Estimates, from a fitted model

Columns: ML-estimated relative permittivity; ML-estimated highest phonon frequency [cm⁻¹]; ML-estimated formation enthalpy [eV/atom]; ML-estimated fusion temperature [kelvin]
AlSiInO is 18.3 593 -0.99 1129
Ca2Mg(ClO)2 is 9.8 559 -3.04 1513
TaMgRbS4 is 10.5 457 -1.39 1137
Nb6La2Ca2Na2O21 is 47.4 891 -3.10 1697
VMgNaO4 is 8.0 887 -2.63 1387
Pd2MgCa2O7 is 12.6 647 -1.91 1636
AgZnNbO4 is 15.0 790 -2.00 1280
Sn2MgBa2O7 is 14.3 719 -2.62 1832